# Machine-learning estimates for real and hypothetical materials (not calculations)

At the ML-r2SCAN shifted to the HSE06 gap level, triclinic LiMn6O12 (space group P1, no. 1) shows a refractive index at 589 nm (along c) of 2.5. According to ML-r2SCAN shifted to the HSE06 gap, orthorhombic Li2Zr(PoO3)2F2 (space group Cmce, no. 64) has a refractive index at 589 nm (along c) of 2.0. According to ML-r2SCAN+rVV10 shifted to the HSE06 gap, orthorhombic Ag2Se2O5 (space group Ima2, no. 46) has a refractive index at 589 nm (along c) of 2.1. According to ML-r2SCAN+rVV10 shifted to the HSE06 gap, Zr14Ag11C12BrN6O30 (space group C2/c) has a refractive index at 589 nm (along c) of 2.4. At the ML-r2SCAN+rVV10 shifted to the HSE06 gap level, rhombohedral Ag3TeO3Br (space group R3m, no. 160) shows a refractive index at 589 nm (along c) of 2.3. According to ML-r2SCAN+U shifted to the HSE06 gap, orthorhombic CaAg2NiF6 (space group Pmmn, no. 59) has a refractive index at 589 nm (along c) of 1.6. According to ML-r2SCAN shifted to the HSE06 gap, Ba3PbIn2Sb2O12 (space group R3) has a refractive index at 589 nm (along c) of 2.1. At the ML-r2SCAN shifted to the HSE06 gap level, InHf3N5 (space group Cmcm) shows a refractive index at 589 nm (along c) of 3.0. At the ML-r2SCAN+U shifted to the HSE06 gap level, orthorhombic FeCrO2Cl2 (space group Pmm2, no. 25) shows a refractive index at 589 nm (along c) of 2.0. At the ML-r2SCAN+U shifted to the HSE06 gap level, triclinic Ac2Mn2Al2V2NiO16 (space group P-1, no. 2) shows a refractive index at 589 nm (along c) of 2.2. At the ML-r2SCAN+rVV10 shifted to the HSE06 gap level, tetragonal Ag2CaI4 (space group I-42m, no. 121) shows a refractive index at 589 nm (along c) of 2.1. According to ML-r2SCAN shifted to the HSE06 gap, orthorhombic Ca4FeS4 (space group Ibca, no. 73) has a refractive index at 589 nm (along c) of 2.5. According to ML-r2SCAN shifted to the HSE06 gap, triclinic In2CuSiPb2S7 (space group P-1, no. 2) has a refractive index at 589 nm (along c) of 3.0. According to ML-r2SCAN+rVV10 shifted to the HSE06 gap, trigonal NaUTaS6 (space group P312, no. 149) has a refractive index at 589 nm (along c) of 3.0. At the ML-r2SCAN shifted to the HSE06 gap level, tetragonal yttrium digermanate (space group P4_12_12, no. 92) shows a refractive index at 589 nm (along c) of 1.8. At the ML-r2SCAN+rVV10 shifted to the HSE06 gap level, tetragonal Y2PtSe4 (space group P4_2/n, no. 86) shows a refractive index at 589 nm (along c) of 3.9. According to ML-r2SCAN shifted to the HSE06 gap, orthorhombic PrMg2TaSb4 (space group Pmn2_1, no. 31) has a refractive index at 589 nm (along c) of 4.1. At the ML-r2SCAN shifted to the HSE06 gap level, AgGaS2 (space group I-42d) shows a refractive index at 589 nm (along c) of 2.6. According to ML-r2SCAN shifted to the HSE06 gap, Ba2ErCu2AlO7 (space group P-1) has a refractive index at 589 nm (along c) of 2.1. According to ML-r2SCAN shifted to the HSE06 gap, trigonal potassium metaaluminate (space group P321, no. 150) has a refractive index at 589 nm (along c) of 1.6. According to ML-r2SCAN+rVV10 shifted to the HSE06 gap, orthorhombic Rb2AgTaSe4 (space group Fddd, no. 70) has a refractive index at 589 nm (along c) of 2.3. According to ML-r2SCAN+U shifted to the HSE06 gap, orthorhombic Mg11Mn2O13 (space group Immm, no. 71) has a refractive index at 589 nm (along c) of 1.8. According to ML-r2SCAN shifted to the HSE06 gap, orthorhombic strontium dihydride (space group Pnma, no. 62) has a refractive index at 589 nm (along c) of 2.0. At the ML-r2SCAN shifted to the HSE06 gap level, orthorhombic Mg7NiPd8F32 (space group Cmmm, no. 65) shows a refractive index at 589 nm (along c) of 1.6. At the ML-r2SCAN shifted to the HSE06 gap level, YBiGe2O7 (space group Imma) shows a refractive index at 589 nm (along c) of 2.2. According to ML-r2SCAN shifted to the HSE06 gap, La6FeSiGeMoSe14 (space group C222) has a refractive index at 589 nm (along c) of 3.2. According to ML-r2SCAN+rVV10 shifted to the HSE06 gap, orthorhombic Ti7H11LaN10O6 (space group I2_12_12_1, no. 24) has a refractive index at 589 nm (along c) of 2.4. At the ML-r2SCAN shifted to the HSE06 gap level, hexagonal Rb2NaC6N9 (space group P6_3/m, no. 176) shows a refractive index at 589 nm (along c) of 1.6. At the ML-r2SCAN shifted to the HSE06 gap level, trigonal K2CeAs2O6 (space group P-3m1, no. 164) shows a refractive index at 589 nm (along c) of 1.8. According to ML-r2SCAN shifted to the HSE06 gap + SOC, YHCl2 (space group P63/mmc) has a refractive index at 589 nm (along c) of 1.9. At the ML-r2SCAN shifted to the HSE06 gap level, Cu2MnGeTe2S2 (space group Fmm2) shows a refractive index at 589 nm (along c) of 3.5. At the ML-r2SCAN shifted to the HSE06 gap level, Mg5TiS4(BS3)2 (space group Pmc21) shows a refractive index at 589 nm (along c) of 2.8.